As3InO6 [No. 2] / ML-r²SCAN (remark: without LO-TO splitting) / highest phonon wavenumber at q = 0 (without LO–TO splitting): 844 1/cm